## Ag6Ca3Ge2Se12Sn(001) surface (#2)
ML-r²SCAN+rVV10 results
ionization potential: 5.5 eV

## Tl(0001) on YAlO3(010) (orthorhombic perovskite structure)
ML-r²SCAN+rVV10 with HSE06 band edges results
n-SBH: 3.7 eV

## Ba2EuO6Os (#14)
ML-hybrid DFT (HSE06) results
predicted band gap: 1.7 eV

## BaMg3Ag2 (C2/m)
ML-DFT (r2SCAN) results
ρ(300 K): 31 μΩ·cm

## amorphous SiO2/HfO2 interface modified by an oxide layer of 75 at.% Pa and 25 at.% Gd on a cation basis
ML-DFT (r2SCAN) results
remark: a learned potential made the glass; this method failed a lab check; the HfO2 is largely crystalline
ΔVth: -0.19 V

## Rh6O (P42/mnm)
ML-DFT (r2SCAN) results
predicted band gap: 0.0 eV

## CaCs4Se9Sn3 (#146), neutral missing selenium atom, Se-rich
ML-r²SCAN+rVV10 results
energy of formation: 1.3 eV

## BaF6V (#12)
ML-DFT (r2SCAN) results
ΔHf: -3.6 eV/atom

## ordered SrMg0.5Zn0.5Au (#72)
ML-DFT (r2SCAN) results
remark: without LO-TO splitting
top zone-centre optical mode: 206 1/cm

## K3Np2O9Sr (#164), neptunium hopping between interstitial positions, path: the easiest
ML-r²SCAN on a learned potential's paths results
Em: 1.7 eV

## NPt/amorphous ZrO2
ML-DFT (r2SCAN) results
remark: a learned potential made the glass
unrelaxed work of adhesion: 1.9 J/m²

## amorphous Si0.47Mg0.23P0.2Ge0.1Ox
ML-r²SCAN with HSE06's shift results
remark: a learned potential made the glass; this method failed a lab check
predicted Tauc gap: 5.9 eV

## Fe2NiO4 (#51), at 300 K
ML-r²SCAN+U results
phonon thermal conductivity of the isotopically pure crystal: 20 W/(m K)

## CoCrIn7Ni48Ti7(1-12) surface (#1)
ML-DFT (r2SCAN) results
E_surf: 2.1 J/m²

## amorphous Nb59Si41 oxide
ML-r²SCAN with HSE06's shift results
remark: a learned potential made the glass; this method failed a lab check
predicted Tauc gap: 4.4 eV

## Pa6SSe2(011) surface (#14)
ML-DFT (r2SCAN) results
E_surf: 1.2 J/m²